* LaNiCu<sub>4</sub> (11-22) [No. 187]: ML-RPBE S adsorption energy (RPBE) -2.5 eV